Ag2ZnSiS4 (I-4), Zn and S on each other's sites, charge: 0 / ML-r²SCAN+rVV10 / energy cost of swapping two nearby atoms 4.75 eV
Al3MgPd (Cmcm), Al migration by the interstitial mechanism, path: the easiest / ML-r²SCAN on a learned potential's paths / migration barrier E<sub>m</sub> 0.39 eV
Zn<sub>2</sub>V<sub>2</sub>O<sub>7</sub> (Fdd2), paired Zn-on-V and V-on-Zn antisites, charge: 0 / ML-r2SCAN / energy cost of swapping two nearby atoms 2.77 eV
MgWO4 (I41/a) / ML-HSE06 / high-frequency dielectric constant 3.80
CaWO<sub>4</sub>(001) (I4<sub>1</sub>/a) grown on CsF(110) (Fm-3m) / ML-r²SCAN+rVV10 with HSE06 band edges / ΔE<sub>v</sub> (CaWO<sub>4</sub> relative to CsF) 0.12 eV
PdSn contact on CdSe(000-1) / ML-r2SCAN / interfacial energy γ 0.78 J m⁻²
Fr<sub>2</sub>Pt<sub>3</sub>O<sub>8</sub> (C2/m) / ML-r2SCAN / estimated bandgap 0.00 eV
ML WSi<sub>2</sub>N<sub>4</sub> on an Ag(110) electrode / ML-r²SCAN+rVV10 / ideal work of separation (unrelaxed) 0.43 J m⁻²
Zr4C3O2 (R-3m), (10-17) surface / ML-r2SCAN / γ<sub>surf</sub> 1.38 J m⁻²
amorphous 51.4SiO<sub>2</sub>–17.6Al<sub>2</sub>O<sub>3</sub>–17.6B<sub>2</sub>O<sub>3</sub>–13.5GeO<sub>2</sub> (mol%) / ML-r2SCAN (remark: a learned potential made the glass) / static relative permittivity 4.65
NdInVN<sub>3</sub> (P4/nmm) / ML-r2SCAN / ΔH<sub>f</sub> -0.93 eV per atom
Cu<sub>2</sub>GeO<sub>3</sub> (Cc) / ML-r2SCAN / m<sub>e</sub>* 0.46 m_e